the rock-salt NbN(100)/Rh(111) interface was studied in ML-r2SCAN+rVV10 (remark: this method failed a lab check), where its interface separation energy equals 3.48 J/m2.

Within ML-r2SCAN, quasi-harmonic to first order, NbAlSrBaO6 (space group F-43m) is found to have a r²SCAN orientation-averaged coefficient of linear thermal expansion at 300 K of 9.1 ppm/°C.

PtTe2 on GaP(110) was studied in ML-r2SCAN with HSE06 band edges (remark: this method failed a lab check), where its electron Schottky barrier equals 1.28 eV.

Within ML-DFT-r2SCAN, Mo2K3O6F3 (space group P6_3/mmc) is found to have a hole effective mass of 5.0 m₀.